Estimates from a network trained on simulations.

Ti3AgO in Cmcm
functional: ML-DFT-r2SCAN
interband ε2 (1.5 eV): 30